Surrogate-model predictions

estimated r2SCAN+rVV10 run on orthorhombic CsS(011) on orthorhombic CaSO4(100) finished: separation work = 0.3 J m⁻²
estimated r2SCAN+rVV10 run on orthorhombic RuSb2(010) on rhombohedral NaRhO2(10-14) finished: separation work = 1.6 J m⁻²
estimated r2SCAN+rVV10 run on tetragonal Hf2Ge(112) on tetragonal NbPd3(112) finished: separation work = 4 J m⁻²
estimated r2SCAN+rVV10 run on cubic Ca(110) on cubic CsF(100) (remark: this method failed a lab check: work of separation) finished: separation work = 0.5 J m⁻²